Surrogate-model predictions

Calculations on a LaInO₃(100) [Pnma]/LiF(100) [Fm3̄m] junction with ML-r²SCAN+rVV10 yield a work of separation of 0.59 J/m².